# Surrogate-model predictions for real and hypothetical materials

Formula; Symmetry; Method; Bulk resistivity at room temperature [μΩ cm]
BaBe13VB2W2; Pmc21; ML-r2SCAN; 37.8